Machine-learning estimates, not calculations

Q: What does ML-predicted HSE06 give for Mn_In-Sc_In in CuAu-I ordered As2GaIn (#115) (alloy with ordered site occupancy)?
A: The pairing energy (neutral defects, positive means attraction) is 0.01 eV.

Q: What does ML-HSE06 give for v_P-Ni_i in 3C-gallium monophosphide (remark: shallow levels aren't counted)?
A: The (+1/0) donor level above the valence band is 0.98 eV.